Estimates for ideal, clean interfaces

Rh(001) on a tungsten carbide-structured TaN(101̄0) substrate by surrogate r2SCAN+rVV10 (remark: this method has passed no lab check, and failed one on pairs that react) -> work of separation 3.2 J/m²
Fm-3m Au(110) on Pnma ScAlO3(100) by surrogate r2SCAN+rVV10 (remark: this method failed a lab check: work of separation) -> work of separation 1.1 J/m²
Im3̄m Na(100) covered by I4₁/amd WB(112) by surrogate r2SCAN+rVV10 -> work of separation 1.4 J/m²
Pmn2₁ Cu₂ZnSiS₄(010) covered by P2₁/c Ba₂TiO₄(001) by surrogate r2SCAN+rVV10 -> work of separation 0.8 J/m²
Fm3̄m BaF₂(111) covered by Pm3̄m ThTe(110) by surrogate r2SCAN+rVV10 (remark: this method failed a lab check: work of separation) -> work of separation 0.9 J/m²
Pm3̄m TlCl(110) covered by Fm3̄m Cs₂PbCl₆(110) by surrogate r2SCAN+rVV10 -> work of separation 0.2 J/m²
R3̄ ZnTiO₃(0001) covered by P6₃/mcm Y₅Si₃(0001) by surrogate r2SCAN+rVV10 (remark: this method failed a lab check: work of separation) -> work of separation 2.5 J/m²
P4/nmm LaCuOSe(102) covered by R3̄m Cs₂O(101̄4) by surrogate r2SCAN+rVV10 -> work of separation 0.7 J/m²
I4/mcm Mo₅Ge₃(110) covered by I4/mmm TiAl₃(101) by surrogate r2SCAN+rVV10 -> work of separation 3.9 J/m²
P4/nmm BaHBr(001) covered by P6₃/mmc Ti₃AlC₂(0001) by surrogate r2SCAN+rVV10 (remark: this method failed a lab check: work of separation) -> work of separation 0.8 J/m²
Fm-3m Cu(111) on I-42m Cu2CdSnTe4(101) by surrogate r2SCAN+rVV10 (remark: this method failed a lab check: work of separation) -> work of separation 1.5 J/m²
P6₃/mmc TaS₂(0001) covered by Pm3̄m ScRh₃(111) by surrogate r2SCAN+rVV10 -> work of separation 2.6 J/m²
Pm3̄n Nb₃Au(100) covered by Pm3̄m VIr₃(100) by surrogate r2SCAN+rVV10 -> work of separation 5.7 J/m²
Cmcm Pd₃S(111) covered by Cmcm YSi(010) by surrogate r2SCAN+rVV10 -> work of separation 3.5 J/m²
Fm3̄m LaBi(100) covered by P4₂/nmc Nb₄O₅(100) by surrogate r2SCAN+rVV10 -> work of separation 1.8 J/m²
P4/nmm PrOCl(001) covered by Pnma LaAsTe(001) by surrogate r2SCAN+rVV10 -> work of separation 0.6 J/m²
I4/mmm Bi₂O₂Te(112) covered by R3̄m TlErS₂(0001) by surrogate r2SCAN+rVV10 -> work of separation 0.3 J/m²
P3₁21 BaZnO₂(011̄2) covered by Pm3̄m Ti₃AlN(110) by surrogate r2SCAN+rVV10 (remark: this method failed a lab check: work of separation) -> work of separation 2.8 J/m²
Fm3̄m Co(100) covered by I4/mmm WSi₂(101) by surrogate r2SCAN+rVV10 -> work of separation 4.1 J/m²
R3̄m RbTmO₂(0001) covered by R3̄m RbErS₂(0001) by surrogate r2SCAN+rVV10 -> work of separation 0.5 J/m²
R3̄m RbHoS₂(0001) covered by P6₃/mmc Ru(0001) by surrogate r2SCAN+rVV10 (remark: this method failed a lab check: work of separation) -> work of separation 0.4 J/m²
Fm3̄m LaMg₃(110) covered by P4₂/n Zr₃Si(100) by surrogate r2SCAN+rVV10 -> work of separation 2.3 J/m²
R3̄m Y₂C(0001) covered by P3̄m1 Co₂AlSi₂(011̄1) by surrogate r2SCAN+rVV10 -> work of separation 2.8 J/m²
R3̄m Y₂C(101̄4) covered by R3̄m HgIn(101̄4) by surrogate r2SCAN+rVV10 -> work of separation 1.9 J/m²
Pm-3m TbHg(111) on P6322 Ni3N(0001) by surrogate r2SCAN+rVV10 -> work of separation 3.6 J/m²
P-3m1 Ni2In3(01-11) on Imm2 SrSi6N8(100) by surrogate r2SCAN+rVV10 (remark: this method failed a lab check: work of separation) -> work of separation 1.6 J/m²
P4₁2₁2 TeO₂(101) covered by F4̄3m ThNiSn(100) by surrogate r2SCAN+rVV10 -> work of separation 2.5 J/m²
Im-3m Ta(111) on R-3m SrZrN2(10-14) by surrogate r2SCAN+rVV10 (remark: this method failed a lab check: work of separation) -> work of separation 2.2 J/m²
R3̄m Bi₂Te₂Se(0001) covered by R3̄m RbDyO₂(101̄4) by surrogate r2SCAN+rVV10 -> work of separation 0.4 J/m²
F4̄3m CuI(110) covered by Cc Cu₂SiS₃(010) by surrogate r2SCAN+rVV10 -> work of separation 0.2 J/m²
Pnma GaO₂H(100) covered by Pnma PbCl₂(100) by surrogate r2SCAN+rVV10 -> work of separation 0.4 J/m²
R3̄c Al₂O₃(0001) covered by Fm3̄m Ba₂MgWO₆(100) by surrogate r2SCAN+rVV10 -> work of separation 2.2 J/m²